Estimated by a model fitted to DFT

At the ML-predicted r2SCAN+rVV10 level, cubic ThN(100)/orthorhombic HfGe2(021) shows a W_sep of 1.9 J/m². At the ML-predicted r2SCAN+rVV10 level, P6/mmm ThIr5(0001) on P4/mbm Ta3B2(111) shows a W_sep of 6 J/m². At the ML-predicted r2SCAN+rVV10 level, I41/amd Sn(101) on P-1 In4Sn3O12(001) (remark: this method failed a lab check: work of separation) shows a W_sep of 1.2 J/m². According to ML-predicted r2SCAN+rVV10, cubic KHgF3(110)/cubic SiC2N4(110) has a W_sep of 0.5 J/m². According to ML-predicted r2SCAN+rVV10, Pm-3n W(110) on Pnma Pt2Ge3(201) has a W_sep of 4.2 J/m². According to ML-predicted r2SCAN+rVV10, orthorhombic Ni3B(010)/trigonal BaMg2P2(0001) (remark: this method failed a lab check: work of separation) has a W_sep of 2.7 J/m². According to ML-predicted r2SCAN+rVV10, cubic LaPb3(100)/cubic NiMnSb(110) has a W_sep of 1.6 J/m². According to ML-predicted r2SCAN+rVV10, Fm-3m Ni(100) on Fd-3m Lu2Ti2O7(100) (remark: this method failed a lab check: work of separation) has a W_sep of 1.5 J/m². At the ML-predicted r2SCAN+rVV10 level, cubic KTaO3(110)/monoclinic Ga2O3(100) shows a W_sep of 0.8 J/m². According to ML-predicted r2SCAN+rVV10, Pnma Fe3C(110) on I4/mmm Th2N2Te(101) (remark: this method failed a lab check: work of separation) has a W_sep of 1.4 J/m². According to ML-predicted r2SCAN+rVV10, cubic ZrW2(100)/hexagonal ZnO(11-20) (remark: this method failed a lab check: work of separation) has a W_sep of 3.1 J/m². According to ML-predicted r2SCAN+rVV10, orthorhombic W2C(010)/tetragonal AgInS2(101) (remark: this method failed a lab check: work of separation) has a W_sep of 2.6 J/m². According to ML-predicted r2SCAN+rVV10, hexagonal MnAs(10-10)/TaN(10-11) (P-6m2) has a W_sep of 2.5 J/m². According to ML-predicted r2SCAN+rVV10, Fm-3m TbAs(100) on I4/mcm Ta2Ni(101) has a W_sep of 2.8 J/m². According to ML-predicted r2SCAN+rVV10, SiC(10−10) (4H type) covered by La(001) (remark: this method failed its lab check) has a W_sep of 3.2 J/m². According to ML-predicted r2SCAN+rVV10, hexagonal Pd2Si(0001)/monoclinic NbTe2(20-1) has a W_sep of 1.4 J/m².